Estimates from a network trained on simulations for possibly hypothetical materials

Crystal & Symmetry & Theory & Remark & Result \\
\hline
CaTe(100)/Rb$_{2}$S$_{3}$(100) stack & - & ML-r2SCAN+rVV10 with HSE06 band edges & - & band offset VBM(CaTe) − VBM(Rb$_{2}$S$_{3}$) 0.78 eV \\
GaCu & Pnma & ML-PBEsol + SOC & - & resistivity ρ at 300 K 8.2 μΩ cm \\
rubidium thiobarbiturate (RbC$_{4}$O$_{2}$N$_{2}$H$_{3}$S) & C2/m & ML-HSE06 & - & high-frequency dielectric constant 2.80 \\
Al$_{2}$Sc$_{4}$O$_{9}$ & P$\bar{3}$c1 & ML-r2SCANh & without LO-TO splitting & ω$_{max}$(Γ) 744 cm^-1 \\